Surrogate-model predictions

compound  space group  case  theory  result
HfO2  Pca21  F on O's site next to Se on O's site  ML-predicted HSE  association energy for neutral defects (energy cost of separating the pair) 0.37 eV
diamond cubic Si  No. 227  V_Si–Cᵢ pair  surrogate HSE  association energy for V_Si⁰ + Cᵢ¹⁺ -> (V_Si–Cᵢ)¹⁺ (energy cost of separating the pair) 3.17 eV
α-quartz GeO₂  No. 152  Be_Ge–Ti_Ge pair  surrogate HSE  association energy for Be_Ge⁰ + Ti_Ge⁰ -> (Be_Ge–Ti_Ge)⁰ (energy cost of separating the pair) 0.46 eV
zinc-blende SiGe  F-43m  Au on Ge's site next to N on Ge's site, an ordered alloy  ML-estimated HSE  association energy for Au_Ge⁰ + N_Ge¹⁺ -> (Au_Ge–N_Ge)¹⁺ (energy cost of separating the pair) 0.61 eV
beta-Ga2O3  C2/m  Li on Ga's site next to a vacancy of Ga  surrogate HSE  association energy for Li_Ga²⁻ + V_Ga³⁻ -> (Li_Ga–V_Ga)⁵⁻ (energy cost of separating the pair) -1.68 eV
sphalerite ZnTe  -  Ge_Zn–N_Te pair  surrogate HSE  association energy for neutral defects (energy cost of separating the pair) 1.38 eV
CuAu-I ordered InGaAs2  P-4m2  Al on In's site next to Hf on Ga's site, an ordered alloy  surrogate HSE  association energy for Al_In⁰ + Hf_Ga¹⁺ -> (Al_In–Hf_Ga)¹⁺ (energy cost of separating the pair) -0.01 eV
θ-Al₂O₃  -  As_O–Hᵢ pair  surrogate HSE  association energy for As_O¹⁻ + Hᵢ¹⁻ -> (As_O–Hᵢ)²⁻ (energy cost of separating the pair) -0.31 eV